Formula & Symmetry & Method & Remark & Result \\
\hline
β-Al0.5Ga1.5O3/β-Al0.25In0.25Ga1.5O3 on β-Al1.5Ga0.5O3(−201) & - & an ML model of a dielectric-dependent hybrid+SOC & this method failed a lab check & valence band offset Ev(first layer) − Ev(second layer) -0.22 eV \\
Sr5N4O15 & P-3m1 & ML-r²SCAN & - & optical dielectric constant calculated with r2SCAN 2.81 \\